LaZn4Ge2 in Cmmm, no. 65 by ML-r²SCAN → mean sound velocity v_m 2.47 km/s
BeGeNP in Cc by ML-r²SCAN → mean sound velocity v_m 5.70 km/s
LaMgNiAl in Amm2, no. 38 by ML-r²SCAN → mean sound velocity v_m 3.02 km/s
SrSb2 in Imma, no. 74 by ML-r²SCAN → mean sound velocity v_m 2.09 km/s
Al5CdAgS9 in Pbca, no. 61 by ML-r2SCAN+rVV10 → mean sound velocity v_m 2.98 km/s
Sc6NiSn2 in P-62m, no. 189 by ML-r²SCAN → mean sound velocity v_m 3.25 km/s
SrZnNi(PO4)2 in P-1, no. 2 by ML-r2SCAN+U → mean sound velocity v_m 3.63 km/s
ScSnSbS5 in P6_3mc, no. 186 by ML-r2SCAN+rVV10 → mean sound velocity v_m 2.55 km/s
Hf2CoPd in Fm-3m, no. 225 by ML-r²SCAN → mean sound velocity v_m 2.31 km/s
Mg8Pt2Si in Immm, no. 71 by ML-r²SCAN → mean sound velocity v_m 2.85 km/s
Ca6ScZn2 in C2/m, no. 12 by ML-r²SCAN → mean sound velocity v_m 2.66 km/s
Rb3AlO3 in P2_1/c, no. 14 by ML-r²SCAN → mean sound velocity v_m 2.14 km/s
RaF2 (radium fluoride) in Pa-3, no. 205 by ML-r²SCAN → mean sound velocity v_m 2.08 km/s
Ti3TaRh2C2 in P3m1 by ML-r²SCAN → mean sound velocity v_m 3.34 km/s
LaCaMg2Rh2 in P3m1, no. 156 by ML-r²SCAN → mean sound velocity v_m 2.31 km/s
BTiSi in P4/nmm, no. 129 by ML-r²SCAN → mean sound velocity v_m 5.93 km/s